Surrogate-model predictions

Within estimated HSE06, La occupying one Ga site and a single B atom replacing Ga on neighbouring sites in wurtzite GaN (remark: shallow levels aren't counted) is found to have a transition level above valence band (+1/0) of 0.52 eV.
C-site S with an adjacent C vacancy carrying total charge -2 in SiC (4H) was studied in ML-estimated r2SCAN, where its migration barrier equals 4.02 eV.